These calculated values have been blurred a little, so none is exact.

In the case of the (V_Ga + Sn_Ga) complex in ZB GaAs (remark: Sn_Ga–v_Ga can rearrange into a lower defect; v_Ga can rearrange into a lower defect), the pairing energy for (Sn_Ga-V_Ga)^0 formed from Sn_Ga^+ + V_Ga^- (energy released on pairing) from approximate DFT (r2SCAN) is about 0.51 eV.
At the approximate DFT (r2SCAN) level, the 3D migration barrier for vacancy-mediated C diffusion on the Ge sublattice in diamond-cubic Ge (Fd-3m, q = 0) (remark: The final single points moved r2SCAN's barrier by -0.16 eV, so it depends on the k-points, or on which electronic state a run finds; At the lowest form or the saddle a carrier is only weakly bound, and spreads over much of the supercell) is 2.00 eV.
Q: What is the approximate hybrid DFT (HSE06) highest transition-state energy among solute hops for vacancy-mediated N diffusion on the O sublattice in α-quartz GeO2 (P3121, q = -1) (remark: At the highest saddle the closed shell isn't the lowest electronic state)? A: 3.42 eV.
With exchange and correlation described by approximate DFT (r2SCAN), the energy of the lowest-lying structure found with net charge -1 and pair distance 4.52 Å, referenced to the closest pair for the (C_Si + Al_Si) complex in c-Si is about 0.81 eV.
In this work, the migration energy for two-dimensional diffusion in the (0 0 1) plane for interstitial As (As_i) diffusion in 4H-SiC (P63mc, q = +3) at the approximate DFT (r2SCAN) level is 2.41 eV.
If you need the average segregation energy per defect for a Σ27(552) grain boundary in Mo, second form, with its roomy atom taken out, approximate r2SCAN (Ansatz, on a learned potential's structure, mesh ang: 32) gives -1.15 eV.
